Surrogate-model predictions for materials that may not exist (not calculations).

Calculations on TiVGa7Rh3 (C2/m) with ML-r2SCAN meta-GGA yield a magnetization M of 0.000 μ_B/atom.
With ML-r²SCAN+rVV10, we obtain for orthorhombic GaBi2B5O7 (C222_1) a magnetization M of 0.000 μ_B/atom.